This document contains no calculations or measurements, only machine-learned estimates of what each named method would give. Some random noise has been added.

For the pairing energy (neutral defects, positive means attraction) of the Nᵢ-Bi_{O} associate in cubic scandium oxide, ML-predicted HSE06 yields about 3.2 eV.
Modelling interstitial O sitting between the Mo film and the Ge(100) surface (remark: an idealized interface) with ML-predicted r2SCAN, one finds that the segregation energy (minimum dopant energy over interface sites minus its energy within the semiconductor) is -0.7 eV.
Property: relaxed film-substrate work of separation; system: the Au(111)-on-ZrO2(110) (polar orthorhombic hafnia structure) interface carrying Cl at a coverage of 0.85 ML (remark: this method failed a lab check: a work of adhesion's change between two substrates); ML-predicted r²SCAN+rVV10 value: about 1.1 J/m².
For Sb(0001)/Mo-terminated Mo3Si(001) (A15 structure) with 1.17 ML of B between film and substrate (remark: this method has passed no lab check, and failed one on pairs that react), the ML-predicted r²SCAN+rVV10 work of separation is 1.5 J/m².
The ML-predicted HSE06 number for the binding energy E_b (neutral pair from neutral constituents, > 0 is attractive) of the Cd(Ge)-Ptᵢ complex in zinc-blende Si₀.₅Ge₀.₅ (ordered arrangement of the alloy atoms) is 1.8 eV.
In ML-predicted HSE06, the trap binding energy (last interstitial only, all species neutral, positive if trapped) associated with the defect in Ge made by adding a single Au interstitial to the dopant-decorated vacancy Se4V is about 1.9 eV.
Result for the Ir(111)/RuO2(110) (rutile structure) interface after the addition of an amount of F equivalent to 0.17 ML (remark: this method has passed no lab check, and failed one on pairs that react), ML-predicted r²SCAN+rVV10 level, separation energy per unit area (after relaxation, impurity kept on the side that minimizes the energy): 1.79 J/m².
For a pair made of P on the Ge site and Sn on the Si site (P_Ge–Sn_Si) in zinc blende SiGe (alloy in an ordered configuration), we find the ML-predicted HSE06 complex binding energy (energy released on pairing) for neutral defects to be about 0.4 eV.
Note that the ML-predicted r2SCAN interfacial segregation energy for the Ta_i defect in the interfacial region of Na/Si(100) (remark: an idealized interface) is -1.3 eV.
